* amorphous SiO$_2$/HfO$_2$ gate stack with 50% Al–50% Pr oxide dipole layer: ML-r2SCAN meta-GGA (remark: a learned potential made the glass; this method failed a lab check; the HfO2 is largely crystalline) threshold shift -0.33 V
* Pnma TiB(101) on P63/mmc WS2(0001): ML-r²SCAN+rVV10 with HSE06 band edges (remark: this method failed a lab check) electron barrier 0.6 eV